Neural-network predictions:

ML-r²SCAN run on Na₃Sc₂V₃O₁₂ (Fddd) finished: estimated energy band gap = 3.4 eV
ML-r2SCAN+rVV10 run on Cs₃Ta₃Tc₂N₆ (C2/m) finished: estimated energy band gap = 0.0 eV
ML-r2SCAN+rVV10 run on C₁₂H₂₁ClN₂O (P1̄) finished: estimated energy band gap = 4.1 eV
ML-r2SCAN+U+rVV10 run on KSn4O8 (I4/m) finished: estimated energy band gap = 0.0 eV